Estimated by a model fitted to DFT

| Formula | Theory | Remark | Work of separation [J/m²] |
|---|---|---|---|
| Re(0001) on Li2O(110) (antifluorite structure) | estimated r²SCAN+rVV10 | this method failed a lab check: a work of adhesion's change between two substrates | 1.43 |
| Ce(001) coating on M′-fergusonite-structured YTaO4(−111) | estimated r²SCAN+rVV10 | this method failed a lab check: a work of adhesion's change between two substrates | 1.47 |